Estimates, from a fitted model

For each compound: ML-estimated lattice constant c [Å]; ML-estimated Debye temperature θ_D [kelvins]
La<sub>20.8</sub>Nd<sub>0.2</sub>Pt<sub>8</sub> (I4<sub>1</sub>/a, No. 88) = 7.59 156
Sr0.95Ba0.05SiN2 (R-3m) = 10.62 424
Ag<sub>2</sub>SrSnS<sub>4</sub> (I-42m, No. 121) = 8.50 195
F<sub>10</sub>LiYb<sub>3</sub> (P6<sub>3</sub>mc, No. 186) = 9.07 356
Te4.88Ru0.12Ge3 (P63/mcm) = 13.45 154
LaGaAs (P63/mmc) = 12.99 281
MgZn2S3 (P41212) = 9.38 341
BaAlSnH (P3m1) = 4.969 284
RbCo<sub>2</sub>As<sub>2</sub> (I4/mmm, No. 139) = 14.65 250
FePbS2O8 (P43212) = 12.36 359
tetragonal DySi2Pt2 (P4/nmm) = 9.25 248
W0.6Mo0.4C (P-6m2) = 4.228 692
Sr<sub>2</sub>Cd<sub>2</sub>Sb<sub>2</sub>O (P6<sub>3</sub>/mmc, No. 194) = 16.06 221
ZnH<sub>10</sub>N<sub>4</sub> (I4<sub>1</sub>md, No. 109) = 7.33 397
Gd<sub>0.1</sub>Zr<sub>1.9</sub>NiP<sub>2</sub> (P6<sub>3</sub>/mmc, No. 194) = 14.10 465
K<sub>2</sub>NaCoF<sub>6</sub> (R-3m, No. 166) = 12.78 368
Tm12Fe3.09Pb1.91 (I4/mmm) = 7.53 200
Tl<sub>0.2</sub>Sn<sub>1.8</sub>Co (I4/mcm, No. 140) = 8.21 295
ScAuIn (P-62m, No. 189) = 3.621 246
Zn0.58Rh0.132Co0.308Pd0.98 (P4/mmm) = 9.31 296
AlCoHo (P-62m, No. 189) = 4.103 312
Er<sub>9</sub>Co<sub>2</sub>Pt<sub>14</sub> (I4/m, No. 87) = 6.03 231
Fe<sub>9</sub>Ca<sub>2</sub>Mn<sub>3</sub>N<sub>7</sub> (P-6, No. 174) = 5.16 445
Gd<sub>0.63</sub>Dy<sub>0.025</sub>Yb<sub>0.075</sub>Er<sub>0.02</sub>Sc<sub>0.25</sub>VO<sub>4</sub> (I4<sub>1</sub>/amd, No. 141) = 6.37 417